Learned estimates of DFT results for known or invented materials (not simulated directly):

1. (100)-oriented ordered Zn0.5Cd0.5Te surface [Pbam]: ML-r²SCAN+rVV10 E_vac − E_VBM 5.5 eV
2. TlInTe2 (thallium indium ditelluride) [I4/mcm], (110) surface: ML-r2SCAN E_vac − E_VBM 4.6 eV
3. (120)-oriented Al4SnSe7 surface [Pmn21]: ML-r²SCAN+rVV10 E_vac − E_VBM 5.9 eV
4. (012)-oriented Ba6SrSb3F8 surface [Pbam]: ML-r²SCAN+rVV10 E_vac − E_VBM 2.5 eV
5. (010)-oriented ZrTi4Sn3O16 surface [Pc]: ML-r2SCAN E_vac − E_VBM 7.7 eV
6. (101)-oriented Tm2Al2HgS7 surface [P-42m]: ML-r²SCAN+rVV10 (remark: 4f levels left out) E_vac − E_VBM 6.2 eV
7. (14-50)-oriented Mg24PN15 surface [R-3]: ML-r2SCAN E_vac − E_VBM 3.5 eV
8. (120)-oriented RbNaMgBr2Cl2 surface [Pmc21]: ML-r2SCAN E_vac − E_VBM 6.5 eV
9. (001)-oriented KSmV4O12 surface [P21]: ML-r2SCAN (remark: 4f levels left out) E_vac − E_VBM 7.3 eV
10. (010)-oriented ScTa3W2MoS12 surface [P21/m]: ML-r²SCAN+rVV10 E_vac − E_VBM 4.2 eV
11. KMg4P3 [R-3m], (0001) surface: ML-r²SCAN+rVV10 E_vac − E_VBM 1.8 eV
12. (100)-oriented Sc2SeS2 surface [Pnma]: ML-r2SCAN E_vac − E_VBM 6.2 eV
13. (010)-oriented RbCu2Br3 surface [Cmcm]: ML-r²SCAN+rVV10 E_vac − E_VBM 4.7 eV
14. Ba3NiTa2O9 (barium nickel tantalate) [P-3m1], (01-12) surface: ML-r2SCAN E_vac − E_VBM 5.3 eV
15. (001)-oriented ScIn3S6 surface [P21/m]: ML-r²SCAN+rVV10 E_vac − E_VBM 6.5 eV
16. (100)-oriented K2ZnHgF8 surface [Pmn21]: ML-r2SCAN E_vac − E_VBM 7.8 eV